Estimates for ideal, clean interfaces

ML-predicted r2SCAN+rVV10 run on Y2C3 (110) (I-43d) on a FeCo (110) (Pm-3m) substrate finished: work of separation (WoS) = 2.52 J/m^2
ML-predicted r2SCAN+rVV10 run on TiAl(101) on GeO2(101) (rutile structure) (remark: this method failed a lab check: a work of adhesion's change between two substrates) finished: interfacial cleavage energy = 5.02 J/m^2